Estimates for ideal, clean interfaces

ML-estimated r2SCAN+rVV10 run on LiPb(10-11)/GaF3(10-14) interface (remark: this method failed a lab check: work of separation) finished: work of separation per unit area = 1.93 J m-2
ML-estimated r2SCAN+rVV10 run on Cu2WS4(001)/Na3AgO2(001) interface finished: work of separation per unit area = 0.4 J m-2
ML-estimated r2SCAN+rVV10 run on VN(100)/ThNi2(0001) interface finished: work of separation per unit area = 2.88 J m-2
ML-estimated r2SCAN+rVV10 run on Pt(110)/In2Ge2O7(010) interface (remark: this method failed a lab check: work of separation) finished: work of separation per unit area = 1.7 J m-2
ML-estimated r2SCAN+rVV10 run on YP(100)/HfIr3(111) interface finished: work of separation per unit area = 2.78 J m-2
ML-estimated r2SCAN+rVV10 run on FeNi3(110)/SnO2(110) interface (remark: this method failed a lab check: work of separation) finished: work of separation per unit area = 1.94 J m-2
ML-estimated r2SCAN+rVV10 run on Im-3m K(100) on P4/nmm NaMgAs(101) (remark: this method failed a lab check: work of separation) finished: work of separation per unit area = 0.39 J m-2
ML-estimated r2SCAN+rVV10 run on WC(11-20)/RbGeI3(110) interface (remark: this method failed a lab check: work of separation) finished: work of separation per unit area = 1.19 J m-2